# Values estimated by a neural network for real and hypothetical materials (not first-principles results)

ML-r2SCAN meta-GGA run on largely disordered Zr₃Pt/zirconia interface, interfacial oxygen 2 nm⁻² (remark: a learned potential made the glass; this method failed a lab check) finished: effective work function = 3.58 eV
ML-r2SCAN meta-GGA run on crystalline Ru on amorphous HfSiO4 with 2 O/nm² between them (remark: a learned potential made the glass; this method failed a lab check) finished: effective work function = 5.04 eV
ML-r2SCAN meta-GGA run on Y3Ti on amorphous SiO2 (remark: a learned potential made the glass; this method failed a lab check) finished: effective work function = 3.21 eV
ML-r2SCAN meta-GGA run on CoSn/hafnium silicate interface (remark: a learned potential made the glass; this method failed a lab check) finished: effective work function = 4.58 eV
ML-r2SCAN meta-GGA run on MgZn/silica interface (remark: a learned potential made the glass; this method failed a lab check) finished: effective work function = 3.47 eV
ML-r2SCAN meta-GGA run on crystalline TaVN₂/hafnium oxide interface, interfacial oxygen 4.5 nm⁻² (remark: a learned potential made the glass; this method failed a lab check) finished: effective work function = 4.90 eV
ML-r2SCAN meta-GGA run on Fe₃Ti/alumina interface, interfacial oxygen 7 nm⁻² (remark: a learned potential made the glass; this method failed a lab check) finished: effective work function = 4.71 eV
ML-r2SCAN meta-GGA run on Ta3Pd on amorphous ZrO2 (remark: a learned potential made the glass; this method failed a lab check) finished: effective work function = 3.99 eV
ML-r2SCAN meta-GGA run on LuTi on amorphous ZrO2 (remark: a learned potential made the glass; this method failed a lab check) finished: effective work function = 3.58 eV
ML-r2SCAN meta-GGA run on crystalline Ti3Mo on amorphous HfO2 (remark: a learned potential made the glass; this method failed a lab check) finished: effective work function = 3.64 eV
ML-r2SCAN meta-GGA run on crystalline TiNb/zirconia interface (remark: a learned potential made the glass; this method failed a lab check) finished: effective work function = 3.64 eV
ML-r2SCAN meta-GGA run on largely disordered Ru3Lu on amorphous ZrO2 (remark: a learned potential made the glass; this method failed a lab check) finished: effective work function = 3.94 eV
ML-r2SCAN meta-GGA run on CoSi₃/zirconia interface, interfacial oxygen 4.5 nm⁻² (remark: a learned potential made the glass; this method failed a lab check) finished: effective work function = 3.94 eV
ML-r2SCAN meta-GGA run on Pb₃Tc/zirconia interface (remark: a learned potential made the glass; this method failed a lab check) finished: effective work function = 4.14 eV
ML-r2SCAN meta-GGA run on Re₃Y/hafnium oxide interface (remark: a learned potential made the glass; this method failed a lab check) finished: effective work function = 3.44 eV
ML-r2SCAN meta-GGA run on Pb₃Os/hafnium silicate interface (remark: a learned potential made the glass; this method failed a lab check) finished: effective work function = 4.26 eV
ML-r2SCAN meta-GGA run on crystalline WYN2 on amorphous ZrO2 (remark: a learned potential made the glass; this method failed a lab check) finished: effective work function = 3.63 eV
ML-r2SCAN meta-GGA run on crystalline Ta3OsN4 on amorphous Al2O3 with 2 O/nm² between them (remark: a learned potential made the glass; this method failed a lab check) finished: effective work function = 5.49 eV
ML-r2SCAN meta-GGA run on crystalline TiZrN2 on amorphous Al2O3 (remark: a learned potential made the glass; this method failed a lab check) finished: effective work function = 3.21 eV
ML-r2SCAN meta-GGA run on WCo/hafnium oxide interface (remark: a learned potential made the glass; this method failed a lab check) finished: effective work function = 4.13 eV
ML-r2SCAN meta-GGA run on PbCa/zirconia interface (remark: a learned potential made the glass; this method failed a lab check) finished: effective work function = 3.54 eV
ML-r2SCAN meta-GGA run on AuCr on amorphous HfO2 (remark: a learned potential made the glass; this method failed a lab check) finished: effective work function = 4.22 eV
ML-r2SCAN meta-GGA run on Ag₃Al/hafnium oxide interface (remark: a learned potential made the glass; this method failed a lab check) finished: effective work function = 3.76 eV
ML-r2SCAN meta-GGA run on Au₃Nb/hafnium silicate interface (remark: a learned potential made the glass; this method failed a lab check) finished: effective work function = 4.74 eV